# Properties predicted by machine learning for known or invented materials

At the ML-r2SCAN+rVV10 with HSE06 band edges level, substitutional silver on the cadmium site in CdZnTe2 (space group P3m1) (in the growth environment that most promotes this defect) (remark: further charges may be stable) shows a formation energy with Fermi level in mid gap of 0.01 eV.
At the ML-r2SCAN with HSE06 band edges level, substitutional magnesium on the lutetium site in Rb2LiLuSb2 (space group Ibam) (in the growth environment that most promotes this defect) (remark: further charges may be stable) shows a formation energy with Fermi level in mid gap of 0.00 eV.
At the ML-r2SCAN+rVV10 with HSE06 band edges level, substitutional nitrogen on the selenium site in Ge4Se9 (space group Pca2_1) (in the growth environment that most promotes this defect) (remark: further charges may be stable) shows a formation energy with Fermi level in mid gap of 2.73 eV.
According to ML-r2SCAN with HSE06 band edges, substitutional oxygen on the antimony site in NaZnSnSb (space group P6_1) (in the growth environment that most promotes this defect) (remark: further charges may be stable) has a formation energy with Fermi level in mid gap of 2.15 eV.
At the ML-r2SCAN+rVV10 with HSE06 band edges level, Na vacancy in NaGaTe2 (space group I-42d) (in the growth that favours it most) (remark: further charges may be stable) shows a formation energy with Fermi level in mid gap of -0.04 eV.
At the ML-r2SCAN with HSE06 band edges level, substitutional zirconium on the lutetium site in LuNbO4 (space group P2/c) (in the growth environment that most promotes this defect) (remark: further charges may be stable) shows a formation energy with Fermi level in mid gap of -1.26 eV.
At the ML model of the study of a defect (r2SCAN+rVV10, against HSE06's band edges) level, a bismuth interstitial defect in Cu2CdGeTe2Se2 (space group C2) (remark: further charges may be stable) shows a defect's formation energy in mid-gap, under the growth that favours it of 2.61 eV.
At the ML-r2SCAN with HSE06 band edges level, substitutional nitrogen on the oxygen site in SrCa5O6 (space group C2/m) (in the growth environment that most promotes this defect) (remark: further charges may be stable) shows a formation energy with Fermi level in mid gap of 1.08 eV.